Machine-learning estimates, not calculations

compound	space group	case	method	remark	transition level above valence band (0/-1) [eV]
wurtzite BeO	P63mc	Ga on Be's site next to a vacancy of O	ML-predicted hybrid DFT (HSE06)	shallow levels aren't counted	7.13